Rough figures, taken from calculations and perturbed at random.

Estimated conduction offset (film less substrate) for a film of InAs(110) on Cu2ZnGeS4(110) (approximate r2SCAN+rVV10 with HSE06 band edges): about -0.07 eV.
[approximate r2SCAN+rVV10 with HSE06 band edges] The conduction offset (film less substrate) for R-3c Al2O3(01-12) on P41212 TeO2(100) is about 2.57 eV.
For a film of BaMg2Bi2(0001) on Ba2CaWO6(110), approximate r2SCAN+rVV10 with HSE06 band edges gives the conduction offset (film less substrate) as 0.93 eV.
Method: approximate r2SCAN+rVV10 with HSE06 band edges; property: conduction offset (film less substrate); structure: a film of rhombohedral MoS2(0001) on Lu2Si2O7(110); value: about -2.81 eV.
The value we adopt for the approximate r2SCAN+rVV10 with HSE06 band edges conduction offset (film less substrate) of R-3m Ca2AsI(0001) on P63mc CdSe(0001)A is about 2.54 eV.
Density functional theory with approximate r2SCAN+rVV10 with HSE06 band edges puts the conduction offset (film less substrate) for a film of BaO2(001) on Ba3As2O8(01-12) at -0.5 eV.
[approximate r2SCAN+rVV10 with HSE06 band edges] The conduction offset (film less substrate) for a film of ZrSiO4(100) on trigonal La2O3(0001) is 0.29 eV.
In approximate r2SCAN+rVV10 with HSE06 band edges, the conduction offset (film less substrate) associated with F-43m BAs(110) on R-3m CuAlO2(01-12) is about -0.45 eV.
Approximate r2SCAN+rVV10 with HSE06 band edges puts the conduction offset (film less substrate) for a film of ZnSe(100) on t-ZrO2(001) at about -0.08 eV.
For reference, the approximate r2SCAN+rVV10 with HSE06 band edges conduction offset (film less substrate) for a film of Bi2Al4O9(100) on CdSnP2(110) is 1.2 eV.
What does approximate r2SCAN+rVV10 with HSE06 band edges give for the conduction offset (film less substrate) of a film of InGaP2(100) [zincblende (110)] on RbH(100)? -0.6 eV.
With approximate r2SCAN+rVV10 with HSE06 band edges, the conduction offset (film less substrate) for a film of CuScO2(11-22) on FeSe2(101) is about 1.86 eV.
The entry for a film of hexagonal CdSe(10-10) on GaS(0001) records the approximate r2SCAN+rVV10 with HSE06 band edges conduction offset (film less substrate) as -0.78 eV.
In this work, the conduction offset (film less substrate) for F-43m SiC(111)B on I41/amd GdVO4(110) (remark: 4f levels left out) at the approximate r2SCAN+rVV10 with HSE06 band edges level is about 0.09 eV.
Approximate r2SCAN+rVV10 with HSE06 band edges predicts the conduction offset (film less substrate) for a film of TiS3(001) on CaO2(001) to be -3.75 eV.
The approximate r2SCAN+rVV10 with HSE06 band edges value of the conduction offset (film less substrate) for a film of rhombohedral Ga2O3(0001) on ZnGeO3(0001) is about 0.76 eV.
Entry for a film of SnO(001) on cubic CdSe(100): approximate r2SCAN+rVV10 with HSE06 band edges conduction offset (film less substrate) = -0.41 eV.
